Crystal	Functional	Remark	Work of separation W<sub>sep</sub> [J/m^2]
CuAl2 (110) on top of Rb2PtCl6 (111)	ML-r2SCAN+rVV10	this method failed a lab check	0.82
I4<sub>1</sub>/amd WB(001)/R-3m Ca<sub>2</sub>Pt<sub>3</sub>O<sub>8</sub>(0001) stack	ML-r2SCAN+rVV10	this method failed a lab check	1.54
I4<sub>1</sub>/amd MoB(001)/P6<sub>3</sub>mc ZnS(0001)A [4H polytype] stack	ML-r2SCAN+rVV10	this method failed a lab check	1.42
Pm-3m ScPt(110)/Cmcm CaAg(001) stack	ML-r2SCAN+rVV10	this method failed a lab check	1.90